Surrogate-model predictions

α-quartz silicon dioxide (P3221), defect pair of vanadium at an interstitial site and a tin atom occupying a silicon lattice site
functional: estimated HSE06
remark: shallow levels aren't counted
transition level above valence band (+1/0): 4.6 eV

polar orthorhombic HfO2 (Pca21), N at an O site paired with a missing O atom
functional: ML-HSE06
remark: shallow levels aren't counted
0/-1 level relative to the VBM: 4.17 eV

4H-SiC, La_Si substitutional defect paired with one Ge atom in place of a host C atom at nearest-neighbour distance
functional: surrogate HSE06
remark: shallow levels aren't counted
ε(+1/0) − E_V: 0.93 eV